Within ML-r²SCAN+rVV10 with HSE06 band edges, an In vacancy defect in InGa3Se4 (indium gallium selenide) [Pnma, No. 62] (in the growth limit that most favours this defect) (remark: further charges may be stable) is found to have a formation energy with Fermi level in mid gap of 1.56 eV.